# Estimates from a network trained on simulations for materials that may not exist

Pnma Ca2SiO4(100) on Cmcm Y3Ge4(001); ML-r²SCAN+rVV10 (remark: this method failed a lab check); interfacial work of separation: 1.3 J/m2
Pbcn Mo2C(101) on Cmcm V2B3(111), fit 2; ML-r²SCAN+rVV10 (remark: this method failed a lab check); interfacial work of separation: 4.6 J/m2
PtSe2 (0001) on top of InTaO4 (110); ML-r²SCAN+rVV10 (remark: this method failed a lab check); interfacial work of separation: 0.4 J/m2
RbI (100) on top of tetragonal BaTiO3 (100); ML-r²SCAN+rVV10 (remark: this method failed a lab check); interfacial work of separation: 0.4 J/m2